crystal & functional & remark & barrier height for electrons going from the first layer to the second layer [eV] \\
\hline
AlGaAs (Al fraction 0.375)/In0.0625Ga0.9375As0.9375P0.0625, coherently strained to (001)-oriented Si & ML-HSE06 with spin–orbit coupling & this method failed a lab check & -0.14 \\
Si0.6875Ge0.1875Sn0.125/SiSn (Sn fraction 0.03125), coherently strained to (001)-oriented Ge & ML-HSE06 with spin–orbit coupling & this method failed a lab check & -0.36 \\
GaAs/SiGe (Ge fraction 0.5625), coherently strained to (001)-oriented Si & ML-HSE06 with spin–orbit coupling & this method failed a lab check & -0.17 \\
In0.625Ga0.375P/Si0.75Ge0.25 on Si0.625Ge0.375(001) & ML-HSE06 with spin–orbit coupling & this method failed a lab check & -0.30 \\